Estimates from a network trained on simulations for possibly hypothetical materials

[ML-r²SCAN+D3] a-S54As19Ge19Ga8 (remark: a learned potential made the glass): predicted Eg excluding tail states = 1.9 eV
[ML-HSE06 hybrid DFT] a-La2O3-Al2O3-SiO2 (molar ratio 38.7:29.4:31.9) (remark: a learned potential made the glass): predicted bandgap with tail states = 5.4 eV
[ML-HSE06 hybrid DFT] a-TiO2-Ta2O5 (molar ratio 75.8:24.2) (remark: a learned potential made the glass): predicted bandgap with tail states = 4.0 eV
[ML-HSE06 hybrid DFT] amorphous Si48Sr27Al16Sc9 oxide (remark: a learned potential made the glass): predicted bandgap with tail states = 5.6 eV
[ML-HSE06 hybrid DFT] a-Te59Se34As5Si2 (remark: a learned potential made the glass): predicted Eg excluding tail states = 1.4 eV
[ML-HSE06 hybrid DFT] a-SiO2-Y2O3-La2O3 (molar ratio 65.8:21.5:12.8) (remark: a learned potential made the glass): predicted bandgap with tail states = 5.7 eV
[ML-HSE06 hybrid DFT] a-Si0.46Sr0.36La0.18O0.86N0.46 (remark: a learned potential made the glass): predicted bandgap with tail states = 3.7 eV
[ML-HSE06 hybrid DFT] a-MgO-Al2O3-SiO2-Y2O3 (molar ratio 53.2:19.6:20.3:7) (remark: a learned potential made the glass): predicted bandgap with tail states = 5.1 eV
[ML-r2SCAN meta-GGA] a-Si0.48Y0.4Ta0.12O0.99N0.58 (remark: a learned potential made the glass): predicted bandgap with tail states = 3.0 eV
[ML-r2SCAN meta-GGA] amorphous Si63Ta21Sc16 oxide (remark: a learned potential made the glass): predicted bandgap with tail states = 4.0 eV
[ML-HSE06 hybrid DFT] a-La2O3-SiO2-Ta2O5 (molar ratio 51.7:33.3:15) (remark: a learned potential made the glass): predicted bandgap with tail states = 5.3 eV
[ML-HSE06 hybrid DFT] a-Ga2O3-Ta2O5 (molar ratio 92:8) (remark: a learned potential made the glass): predicted bandgap with tail states = 4.3 eV